Estimated by a model fitted to DFT

Crystal; Case; Theory; Migration barrier [eV]
hexagonal lanthanum sesquioxide; Sc diffusing interstitially, 3+ charge state; ML-predicted HSE; 1.27